Surrogate-model predictions

ZnTe (space group F-43m), W migration by the interstitial mechanism, zinc-blende, charge +1 by ML-r2SCAN -> migration barrier 1.12 eV
Al1 As1 (space group F-43m, #216), migration of the Ar interstitial, zinc-blende, charge state 0 by surrogate HSE06 -> migration barrier 1.15 eV
Al1 La1 O3 (space group R-3c, #167), migration of the Sn interstitial, rhombohedral, charge state +2 by ML-r2SCAN -> migration barrier 1.41 eV
F1 O1 Y1 (space group R-3m, #166), migration of the Pd interstitial, rhombohedral, charge state +2 by ML-HSE06 -> migration barrier 1.93 eV
Be1 O1 (space group P6_3mc, #186), migration of the Fe interstitial, wurtzite, charge state +1 by estimated r2SCAN -> migration barrier 0.77 eV
SiC (space group P63mc), Zn migration by the vacancy mechanism, 4H, on C's site, paired with a vacancy of C, charge +2 by surrogate HSE06 -> migration barrier 4.24 eV
O2 Ti1 (space group I4_1/amd, #141), migration of the Hf interstitial, anatase, charge state +2 by estimated r2SCAN -> migration barrier 1.61 eV
O2 Zr1 (space group P2_1/c, #14), migration of the Zn interstitial, monoclinic, charge state +2 by ML-estimated r2SCAN -> migration barrier 2.22 eV
Ga1 Sb1 (space group F-43m, #216), migration of the Hf interstitial, zinc-blende, charge state 0 by estimated HSE06 -> migration barrier 1.51 eV
Hf1 O2 (space group P2_1/c, #14), migration of the Pd interstitial, monoclinic, charge state 0 by ML-r2SCAN -> migration barrier 2.37 eV
Ge (space group Fd-3m, #227), migration of the Ag interstitial, diamond-cubic, charge state 0 by ML-r2SCAN -> migration barrier 0.24 eV
La2 O3 (space group P-3m1, #164), migration of the Pd interstitial, hexagonal, charge state +3 by surrogate r2SCAN -> migration barrier 1.5 eV
SnO2 (space group P42/mnm), Fe migration by the interstitial mechanism, rutile, charge +3 by ML-r2SCAN -> migration barrier 0.55 eV
O4 Si1 Zr1 (space group I4_1/amd, #141), migration of the Al interstitial, zircon-type, charge state +1 by ML-predicted HSE06 -> migration barrier 1.39 eV
SnO (space group P4/nmm), C migration by the interstitial mechanism, tetragonal, charge 0 by ML-predicted HSE06 -> migration barrier 1.36 eV
Al2 O3 (space group R-3c, #167), migration of the Zr interstitial, corundum, charge state 0 by ML-predicted r2SCAN -> migration barrier 2.38 eV
GaP (space group F-43m), Sb migration by the interstitial mechanism, zinc-blende, charge +3 by ML-HSE06 -> migration barrier 1.67 eV
Al5 O12 Y3 (space group Ia-3d, #230), migration of the Ge interstitial, garnet, charge state +4 by surrogate r2SCAN -> migration barrier 1.35 eV
Si (space group Fd-3m, #227), migration of the In interstitial, diamond-cubic, charge state -1 by ML-estimated HSE06 -> migration barrier 1.15 eV
NiSi (space group Pnma), Ge migration by the vacancy mechanism, orthorhombic, on Si's site, paired with a vacancy of Si by ML-r2SCAN -> migration barrier 1.64 eV
O3 Sr1 Ti1 (space group I4/mcm, #140), migration of the I interstitial, tetragonal, charge state +1 by ML-predicted r2SCAN -> migration barrier 1.36 eV
Cd1 Te1 (space group F-43m, #216), migration of the Sc interstitial, zinc-blende, charge state +3 by ML-HSE06 -> migration barrier 1.11 eV
BAs (space group F-43m), C migration by the interstitial mechanism, zinc-blende, charge -1 by surrogate r2SCAN -> migration barrier 1.2 eV
TaN (space group P-6m2), Br migration by the vacancy mechanism, WC-type, on N's site, paired with a vacancy of N by estimated r2SCAN -> migration barrier 4.81 eV